Estimates from a network trained on simulations for possibly hypothetical materials (not simulated directly).

Calculations on the (021) surface of CdVB4S7O in Pmm2 (from the bulk band edges) with ML-r2SCAN+U yield an E_vac − E_VBM of 5.50 eV.
With ML-r2SCAN, we obtain for the (010) surface of Fe4Ba3O9 in P-1 (from the bulk band edges) an E_vac − E_VBM of 4.38 eV.
With ML-r2SCAN+U, we obtain for the (112) surface of Ba3IrO5 in P4bm (from the bulk band edges) an E_vac − E_VBM of 2.42 eV.
Calculations on the (100) surface of ZnAlON in Pca21 (from the bulk band edges) with ML-HSE06 yield an E_vac − E_VBM of 6.73 eV.
With ML-r2SCAN, we obtain for the (001) surface of GaSr2CaO4F in I4/mcm (from the bulk band edges) an E_vac − E_VBM of 4.29 eV.
With ML-HSE06, we obtain for the (100) surface of Nd2CaC4N8 in Fd-3m (from the bulk band edges) (remark: 4f levels left out) an E_vac − E_VBM of 6.34 eV.
Calculations on the (001) surface of KCoCr2O8 in C2/m (from the bulk band edges) with ML-HSE06 yield an E_vac − E_VBM of 6.26 eV.
Calculations on the (110) surface of Mg4O3S in Pmn2_1 (from the bulk band edges) with ML-HSE06 yield an E_vac − E_VBM of 6.43 eV.
Calculations on the (001) surface of SrSiV2O8 in C2/m (from the bulk band edges) with ML-r2SCAN yield an E_vac − E_VBM of 5.17 eV.
With ML-HSE06, we obtain for the (100) surface of BaCuLuSeS2 in Cmcm (from the bulk band edges) an E_vac − E_VBM of 4.52 eV.
With ML-HSE06, we obtain for the (1-21) surface of RuMn4LaO10 in P-1 (from the bulk band edges) an E_vac − E_VBM of 5.96 eV.
With ML-HSE06, we obtain for the (120) surface of ZnSiN2 (zinc silicon nitride) in Pna2_1 (from the bulk band edges) an E_vac − E_VBM of 7.09 eV.